Approximate values: calculated results with some random noise added.

Turning to Al incorporated on Ge or Si sites at the boundary between the Ge layer and the underlying Si(110) (1.59×10¹⁴ cm⁻²), the approximate HSE solute energy difference (germanium interior minus silicon interior) amounts to -0.5 eV.
As for Mg replacing Al, Ga or In at the interface of In0.5Al0.5P grown on (001) In0.5Ga0.5P (1.55×10¹⁴ cm⁻²), the impurity energy on the In sublattice in the fourth atomic plane of In0.5Ga0.5P, referenced to the principal interfacial site with approximate r²SCAN comes out at about 0.12 eV.
The conduction band lineup (SnSe2 measured from BiTeCl) obtained with approximate r2SCAN+rVV10 with HSE06 band edges for 1L-SnSe2/1L-BiTeCl is 0.99 eV.
Turning to O on N's site next to Si on B's site in BN (F-43m), the approximate HSE metastable E_c − ε(+2/+1) amounts to 1.69 eV.
Checked the approximate r²SCAN unrelaxed work of separation for a Fe3Al electrode on Al2O3 (remark: a learned potential made the glass) and got about 1.8 J m⁻².
The approximate HSE value of the E_c − ε(+1/0) for Al on Sc's site next to Al on Sc's site in cubic Sc2O3 (Ia-3) is 5.12 eV.
In the approximate r²SCAN description of C in place of Ge or Si at the interface of Si on Si0.75Ge0.25(001) (0.41×10¹⁴ per cm²) (remark: the alloy is an ordered stand-in), the segregation energy from bulk Si is about 0.0 eV.
The approximate HSE result for the association energy (neutral pair from neutral constituents, > 0 is attractive) of the Sb-Zn pair (Sb_Sn–Zn_Sn) in cassiterite (stannic oxide) is about 2.4 eV.
The (0 0 1) in-plane migration barrier obtained with approximate r²SCAN for Ag migration by the interstitial mechanism in BeO (P63mc, wurtzite, charge +1) (remark: In r2SCAN a form with the displaced host atom further from the guest, or the host further rearranged, lies up to 0.2 eV below the lowest compact form) is about 1.2 eV.
The approximate r²SCAN prediction for the total energy with the impurity replacing Ge in the first atomic layer of Ge minus that with it at the main interface site of the Cl interstitial at the interface between Ge and the Si(001) substrate (1.69×10¹⁴ cm⁻²) (remark: another sort of site lies lower) is about -0.56 eV.
Next is the Sn-vacancy pair (Sn_Hf–V_Hf) in monoclinic hafnium dioxide (P2_1/c, monoclinic) (remark: Sn_Hf–v_Hf(-4) may not be converged; some electrons of Sn_Hf–v_Hf(-6) may be the host's own; Sn_Hf–v_Hf(-6) may not be converged; Sn_Hf–v_Hf can rearrange into a lower defect; the host may rearrange around Sn_Hf–v_Hf(-6)), where approximate HSE puts the ε(-4/-6) − E_v at 5.30 eV.
What does approximate r2SCAN+rVV10 with HSE06 band edges give for the electron Schottky barrier of the pyrite-type PdAs2(100)/tetragonal SnF4(001) contact (remark: this method failed a lab check: a barrier's change between two metals on one substrate)? about -0.13 eV.
For the segregation energy from bulk Si for Mg incorporated on Ge or Si sites at the boundary between the Ge layer and the underlying Si(110) (1.59×10¹⁴ cm⁻²), the approximate HSE value is about -0.98 eV.
Using approximate r²SCAN, we find that the metastable ε(-1/-2) − E_v for the N-Sr pair (N_O–Sr_Hf) in monoclinic HfZrO4 (hafnium zirconate) (Pc, monoclinic, ordered mixed crystal) is about 2.0 eV.
Turning to Sc on Hf's site next to Ta on Hf's site in HfZrO4 (Pc, an ordered alloy), the approximate HSE association energy (Sc_Hf^-1 + Ta_Hf^+1 → (Sc_Hf–Ta_Hf)^0, > 0 is attractive) amounts to 0.39 eV.
